# Predictions of a model fitted to DFT for known or invented materials (not simulated directly)

Formula & Symmetry & Case & Functional & Remark & Result \\
\hline
Au7Cu2 & No. 69 & Cu–Au exchange defect, charge: 0 & ML-r2SCAN & - & site-exchange energy for two neighboring atoms 0.07 eV \\
monolayer phosphorene on Rh(111) & - & - & ML-r2SCAN+rVV10 with HSE06 band edges & this method failed a lab check & Schottky barrier to the conduction band 0.48 eV \\
1L MoSi2N4 contacted by Nb(100) & - & - & ML-r2SCAN+rVV10 & - & unrelaxed work of separation W_sep 0.83 J/m² \\
(321) Fe4ReB3 surface & No. 140 & - & ML-PBEsol & - & work function 4.91 eV \\
Y2Si2O7 & No. 12 & magnesium-on-yttrium substitution (Mg(Y)) & ML-HSE06 & further charges may be stable & charge-state transition level (0/-) referenced to the VBM 0.92 eV \\
MgRhSb & F-43m & (111) surface & ML-RPBE & - & RPBE-calculated adsorption energy E_ads for OH -0.69 eV \\
CrEuK6TeI9 & No. 82 & - & ML-r2SCAN+rVV10 & - & effective mass of electrons 5.9 m_e \\
C8H12ClNO6 & P-1 & (1-10) surface, from the bulk band edges & ML-HSE06 & - & ionization potential 7.04 eV \\
ErTl3Se3 & No. 148 & antimony-on-selenium substitution (Sb(Se)) & ML-HSE06 & further charges may be stable; 4f levels left out & charge-state transition level (0/-) referenced to the VBM 0.16 eV \\
PtSiS & Pca21 & (100) surface, from the bulk band edges & ML-r2SCAN & - & ionization potential 6.08 eV \\
1L BiOBr contacted by Td-MoTe2 & - & - & ML-r2SCAN+rVV10 & - & unrelaxed work of separation W_sep 0.21 J/m² \\
AgLiTeCl6 & No. 163 & - & ML-r2SCAN+rVV10 & - & ΔEf -1.05 eV atom⁻¹ \\
monolayer GaTe on HfTe2 & - & - & ML-r2SCAN+rVV10 with HSE06 band edges & this method failed a lab check & Schottky barrier to the conduction band 1.28 eV \\
BeP2 & No. 92 & - & ML-r2SCAN & - & isotopically pure average lattice thermal conductivity at 300 K (r2SCAN, BTE) 64 W m-1 K-1 \\
Cr2Hf4Ge5SbTe5 & No. 99 & - & ML-r2SCAN & - & shear modulus 45.4 GPa \\
C-terminated Ti3AlC(001)–La(001) interface & - & - & ML-r2SCAN+rVV10 & this method failed a lab check & ideal work of separation (W_sep) 2.31 J/m² \\